Rough figures, taken from calculations and perturbed at random

At the approximate DFT-HSE06 level, O substituting for As paired with an As-site vacancy (O_As–V_As) in zincblende GaAs (remark: the host may rearrange around O_As–v_As(0); O_As–v_As can rearrange into a lower defect; v_As can rearrange into a lower defect) shows a binding energy E_b (isolated defects minus complex) for neutral pair from neutral constituents of 2.03 eV.